{"compound": "Pa5Ti2Al6In4Fe3", "space_group": "P-3m1", "method": "ML-r²SCAN", "mean interband ε″ (800–2500 nm)": 44}
{"compound": "Tc4GaC3", "space_group": "P63/mmc", "method": "ML-r²SCAN", "mean interband ε″ (800–2500 nm)": 26}
{"compound": "Ba2AuSi3", "space_group": "Cm", "method": "ML-r²SCAN", "mean interband ε″ (800–2500 nm)": 15}
{"compound": "ordered NdTi2Si0.5Sn0.5", "space_group": "P6_3/mmc", "method": "ML-r²SCAN", "mean interband ε″ (800–2500 nm)": 35}
{"compound": "La2CaGa8", "space_group": "P4/mmm", "method": "ML-r²SCAN", "mean interband ε″ (800–2500 nm)": 49}
{"compound": "Li10Zn3Cu2Ni10", "space_group": "Pm", "method": "ML-r²SCAN", "mean interband ε″ (800–2500 nm)": 31}
{"compound": "Sc2Re3Mo6C6", "space_group": "Pmmm", "method": "ML-r²SCAN", "mean interband ε″ (800–2500 nm)": 34}
{"compound": "Zr5PCd2", "space_group": "I4/mcm", "method": "ML-r²SCAN", "mean interband ε″ (800–2500 nm)": 41}
{"compound": "Ni9Cu2Zn", "space_group": "P4/mmm", "method": "ML-r²SCAN", "mean interband ε″ (800–2500 nm)": 45}
{"compound": "La2PdGe8", "space_group": "Pc", "method": "ML-r²SCAN", "mean interband ε″ (800–2500 nm)": 46}
{"compound": "W2ReB2C2", "space_group": "P-3m1", "method": "ML-r²SCAN", "mean interband ε″ (800–2500 nm)": 23}
{"compound": "Pd2Pt8Si", "space_group": "C2/m", "method": "ML-r²SCAN", "mean interband ε″ (800–2500 nm)": 77}
{"compound": "YbFeO4", "space_group": "I4_1/amd", "method": "ML-r2SCAN+U", "mean interband ε″ (800–2500 nm)": 4}
{"compound": "Al12Fe7Ni3Pd12", "space_group": "Amm2", "method": "ML-r²SCAN", "mean interband ε″ (800–2500 nm)": 37}
{"compound": "La4Lu2Nb6InN13", "space_group": "Ima2", "method": "ML-r²SCAN", "mean interband ε″ (800–2500 nm)": 20}
{"compound": "Dy4Re3HgPt15", "space_group": "I4/mmm", "method": "ML-r²SCAN", "mean interband ε″ (800–2500 nm)": 44}
{"compound": "CsYB12", "space_group": "P4/mmm", "method": "ML-r²SCAN", "mean interband ε″ (800–2500 nm)": 5}
{"compound": "NbGa2CuSb3Pd2", "space_group": "P4/m", "method": "ML-r²SCAN", "mean interband ε″ (800–2500 nm)": 39}
{"compound": "Ba9Nb6Cl14F7", "space_group": "Cmmm", "method": "ML-r2SCAN+rVV10", "mean interband ε″ (800–2500 nm)": 1}
{"compound": "Y2ZnN", "space_group": "P4_2/mmc", "method": "ML-r²SCAN", "mean interband ε″ (800–2500 nm)": 23}
{"compound": "Sr3Co2Ge4Rh2", "space_group": "Immm", "method": "ML-r²SCAN", "mean interband ε″ (800–2500 nm)": 28}
{"compound": "Er3Rh2Li", "space_group": "P4/mmm", "method": "ML-r²SCAN", "mean interband ε″ (800–2500 nm)": 34}
{"compound": "YRhSi3", "space_group": "Cmmm", "method": "ML-r²SCAN", "mean interband ε″ (800–2500 nm)": 25}
{"compound": "Sr4LaAlGaBi6", "space_group": "P4_2/nmc", "method": "ML-r2SCAN+rVV10", "mean interband ε″ (800–2500 nm)": 8}
{"compound": "La3Mg2N4", "space_group": "R-3m", "method": "ML-r²SCAN", "mean interband ε″ (800–2500 nm)": 3}
{"compound": "Ba7La8GeSb8", "space_group": "C2/m", "method": "ML-r2SCAN+rVV10", "mean interband ε″ (800–2500 nm)": 10}
{"compound": "TaAlZnOs2Rh", "space_group": "Pm", "method": "ML-r²SCAN", "mean interband ε″ (800–2500 nm)": 18}
{"compound": "Y2Pt3IrGe4", "space_group": "C2/m", "method": "ML-r²SCAN", "mean interband ε″ (800–2500 nm)": 28}
{"compound": "Li3Sn2S2", "space_group": "Cmmm", "method": "ML-r²SCAN", "mean interband ε″ (800–2500 nm)": 6}
{"compound": "YRh4Ge6", "space_group": "I-42m", "method": "ML-r²SCAN", "mean interband ε″ (800–2500 nm)": 17}
{"compound": "KCa3In12Bi2Pd6", "space_group": "C2/m", "method": "ML-r²SCAN", "mean interband ε″ (800–2500 nm)": 46}
{"compound": "PtAu3Mg8", "space_group": "Fmmm", "method": "ML-r²SCAN", "mean interband ε″ (800–2500 nm)": 38}